compound; theory; remark; mass density (ρ) [g/cm^3]
a-Hf₃₅.₈Al₃.₁O₃₀.₅N₃₀.₅; ML-r2SCAN+rVV10; a learned potential made the glass; 9.72
amorphous Fe52B43La5 oxide; ML-r2SCAN+rVV10; a learned potential made the glass; 3.91
a-B₂₂.₂Te₁₄.₈O₆₃; ML-r2SCAN+rVV10; a learned potential made the glass; 3.95
a-Te₁₉.₄Ta₁₁.₉O₆₈.₇; ML-r2SCAN+rVV10; a learned potential made the glass; 6.28
a-Y₃₀.₁Zn₈.₇Hf₂.₅O₅₈.₈; ML-r2SCAN+rVV10; a learned potential made the glass; 5.54
a-In₂₂Ga₉.₆Al₈.₄O₆₀; ML-r2SCAN+rVV10; a learned potential made the glass; 5.82
a-Ga₁₇.₈Sn₁₄.₁In₅.₂O₆₂.₈; ML-r2SCAN+rVV10; a learned potential made the glass; 6.12
a-Hf₂₁.₂Ba₁₀.₆Lu₆.₁O₆₂.₁; ML-r2SCAN+rVV10; a learned potential made the glass; 7.92
amorphous tungsten-silicon-boron (47 at.% W, 14 at.% Si and 39 at.% B); ML-r²SCAN; a learned potential made the glass; 13.25
amorphous tin-germanium-tellurium-selenium (10 at.% Sn, 55 at.% Ge, 32 at.% Te and 3 at.% Se); ML-r2SCAN+rVV10; a learned potential made the glass; 5.57
amorphous cobalt-tantalum-boron alloy (82 at.% Co, 10 at.% Ta and 8 at.% B); ML-r²SCAN; a learned potential made the glass; 10.07
amorphous Al62La23Fe15 oxide; ML-r2SCAN+rVV10; a learned potential made the glass; 4.34
amorphous Ge39In26Te35; ML-r2SCAN+rVV10; a learned potential made the glass; 5.79
amorphous Ta45Hf29Y26 oxide; ML-r2SCAN+rVV10; a learned potential made the glass; 7.81
amorphous Y46Hf32Co22 oxynitride with 47% N; ML-r2SCAN+rVV10; a learned potential made the glass; 6.89
amorphous Ti74Nb26 oxide; ML-r2SCAN+rVV10; a learned potential made the glass; 4.14
amorphous Sb23Ge10Al67; ML-r2SCAN+rVV10; a learned potential made the glass; 4.35
amorphous Ge10Si15Te75; ML-r2SCAN+rVV10; a learned potential made the glass; 4.99
amorphous Zr63Ga37 oxide; ML-r2SCAN+rVV10; a learned potential made the glass; 5.37
amorphous iron-manganese-boron alloy (89 at.% Fe, 3 at.% Mn and 8 at.% B); ML-r²SCAN; a learned potential made the glass; 7.48
a-Al₁₈.₂Ca₁₆.₄Si₁₀.₉O₃₂.₁N₂₂.₃; ML-r2SCAN+rVV10; a learned potential made the glass; 2.95
a-Ga₁₇.₈In₁₃.₉Sn₆.₉O₆₁.₄; ML-r2SCAN+rVV10; a learned potential made the glass; 6.17
amorphous Fe63Co15B16Se6; ML-r²SCAN; a learned potential made the glass; 7.46
amorphous Ga44Si35W21 oxide; ML-r2SCAN+rVV10; a learned potential made the glass; 4.07
a-Si₂₄.₇Nb₇.₄O₆₇.₉; ML-r2SCAN+rVV10; a learned potential made the glass; 2.67
a-K₄₈La₁₂.₈O₃₁.₄N₇.₈; ML-r2SCAN+rVV10; a learned potential made the glass; 3.70
Te0.61Bi0.23Nb0.16O1.96 glass; ML-r2SCAN+rVV10; a learned potential made the glass; 6.11
a-Si₂₆.₇Zn₄.₂Zr₃.₈O₆₅.₃; ML-r2SCAN+rVV10; a learned potential made the glass; 2.74
a-Ge₁₇.₆Zn₁₂.₉Ga₈.₆O₆₀.₉; ML-r2SCAN+rVV10; a learned potential made the glass; 4.84
a-Si₂₆.₄Al₅.₁P₂.₄O₆₆.₂; ML-r2SCAN+rVV10; a learned potential made the glass; 2.27
a-Ta₁₆.₅Y₁₄.₉Si₁.₇O₆₆.₉; ML-r2SCAN+rVV10; a learned potential made the glass; 6.74
a-B₂₀.₈Si₁₁.₇Y₁₀.₈O₂₈.₃N₂₈.₃; ML-r2SCAN+rVV10; a learned potential made the glass; 3.29